Surrogate-model predictions

compound; space group; case; theory; migration barrier [eV]
niobium; -; Ba–vacancy pair moving on the Nb sublattice; ML-predicted r2SCAN meta-GGA; 1.47
GeO2; P3121; N migration by the interstitial mechanism, α-quartz, charge -3; ML-estimated r2SCAN meta-GGA; 1.62
zirconia; P4₂/nmc, tetragonal; interstitial Ni (Niᵢ) diffusion, tetragonal, +1 charge state; ML-estimated r2SCAN meta-GGA; 1.71
silicon carbide; F4̄3m, cubic; interstitial Ca (Caᵢ) diffusion, 3C, +2 charge state; ML-predicted HSE06 hybrid DFT; 2.23
scandium oxide; Ia3̄, cubic; interstitial Co (Coᵢ) diffusion, bixbyite, +2 charge state; ML-predicted r2SCAN meta-GGA; 1.3
tungsten disulfide; P6₃/mmc, hexagonal; interstitial Zr (Zrᵢ) diffusion, bulk 2H, +1 charge state; estimated r2SCAN meta-GGA; 1.77
gallium antimonide; -; Sc–vacancy pair moving on the Ga sublattice, +3 charge state; ML-r2SCAN meta-GGA; 1.67
LiTaO3; R3c; Sn migration by the interstitial mechanism, rhombohedral, charge 0; ML-estimated r2SCAN meta-GGA; 0.92
gallium phosphide; -; K–vacancy pair moving on the Ga sublattice, -5 charge state; ML-estimated r2SCAN meta-GGA; 2.36
alumina; R3̄c, rhombohedral; interstitial Mn (Mnᵢ) diffusion, corundum, +2 charge state; ML-predicted HSE06 hybrid DFT; 3.45
YOF; R-3m; Ca migration by the interstitial mechanism, rhombohedral, charge +2; ML-predicted HSE06 hybrid DFT; 1.84
cadmium telluride; -; C–vacancy pair moving on the Te sublattice, neutral; ML-predicted r2SCAN meta-GGA; 1.66
nickel; -; As–vacancy pair moving on the Ni sublattice; ML-estimated r2SCAN meta-GGA; 1.21
lanthanum aluminate; R3̄c, rhombohedral; interstitial Pt (Ptᵢ) diffusion, rhombohedral, +1 charge state; estimated HSE06 hybrid DFT; 1.89
ruthenium; -; Lu–vacancy pair moving on the Ru sublattice; surrogate r2SCAN meta-GGA; 2.67
aluminum arsenide; -; interstitial Ba (Baᵢ) diffusion, +2 charge state; ML-predicted HSE06 hybrid DFT; 1.34